Machine-learning estimates, not calculations

crystal & theory & remark & interfacial work of separation [J m⁻²] \\
\hline
Pnnm CrB4(100) on Fm-3m CaF2(111) & surrogate r²SCAN+rVV10 & this method failed a lab check: work of separation & 1.1 \\
tetragonal GeO2 (101) with a tetragonal NbRu (101) overlayer & surrogate r²SCAN+rVV10 & this method failed a lab check: work of separation & 3.6 \\
trigonal GeO2 (10-10) with a rhombohedral SrSn2As2 (0001) overlayer & surrogate r²SCAN+rVV10 & this method failed a lab check: work of separation & 1.4 \\
cubic YMg (100) with a tetragonal Mo2B (001) overlayer & surrogate r²SCAN+rVV10 & - & 4 \\
rutile-type RuO2 (100) with a cubic FeNi3 (110) overlayer & surrogate r²SCAN+rVV10 & - & 3.2 \\
I4/m Zr5Te4(110) on Pnma GdGaO3(001) & surrogate r²SCAN+rVV10 & this method failed a lab check: work of separation & 1.2 \\
I4/mmm Ba2PbO4(110) on P42/mnm TiO2(110) & surrogate r²SCAN+rVV10 & - & 1.6 \\
trigonal MgAl2C2 (10-11) with a hexagonal Sr (10-11) overlayer & surrogate r²SCAN+rVV10 & this method failed a lab check: work of separation & 1 \\
delafossite PtCoO2 (01-12) with a monoclinic NbSe3 (10-1) overlayer & surrogate r²SCAN+rVV10 & - & 0.6 \\
cubic InP (100) with a cubic Nb3Sn (100) overlayer & surrogate r²SCAN+rVV10 & this method failed a lab check: work of separation & 3.1 \\
Fm-3m LiBr(100) on I-42m Cu2ZnGeSe4(001) & surrogate r²SCAN+rVV10 & - & 0.5 \\
Pnma LaLuO3(001) on P-43n Ag3PO4(110) & surrogate r²SCAN+rVV10 & - & 1.5 \\
C49 ZrSi2 (010) with a pyrochlore Bi2Ru2O7 (100) overlayer & surrogate r²SCAN+rVV10 & - & 3.6 \\
I-42d CuGaSe2(110) on Fm-3m AgCl(110) & surrogate r²SCAN+rVV10 & - & 0.8 \\
tetragonal CdSiAs2 (101) with a FeB-type TiB (001) overlayer & surrogate r²SCAN+rVV10 & this method failed a lab check: work of separation & 1.8 \\
α-Ta (100) with a FeSi-type PdGa (110) overlayer & surrogate r²SCAN+rVV10 & - & 3.9 \\
L21 Co2MnSn (111) with an orthorhombic Cu2GeTe3 (101) overlayer & surrogate r²SCAN+rVV10 & - & 2.7 \\
Pnma PdSi(101) on P21/c SrBiO3(010) & surrogate r²SCAN+rVV10 & this method failed a lab check: work of separation & 2.1 \\
monoclinic Y2Si2O7 (110) with a tetragonal NbP (001) overlayer & surrogate r²SCAN+rVV10 & this method failed a lab check: work of separation & 2 \\
hexagonal Ru (10-10) with a cubic Laves phase NdMg2 (111) overlayer & surrogate r²SCAN+rVV10 & - & 3.8 \\
cubic InSb (110) with a fcc Cu (100) overlayer & surrogate r²SCAN+rVV10 & this method failed a lab check: work of separation & 1.5 \\
rhombohedral KSmS2 (10-11) with a tetragonal Sn (110) overlayer & surrogate r²SCAN+rVV10 & this method failed a lab check: work of separation & 0.5 \\
tetragonal Mo5Ge3 (100) with a tetragonal TaP (001) overlayer & surrogate r²SCAN+rVV10 & - & 3.6 \\
tetragonal Hf2Ge (101) with a tetragonal Ta3B2 (100) overlayer & surrogate r²SCAN+rVV10 & - & 4.2 \\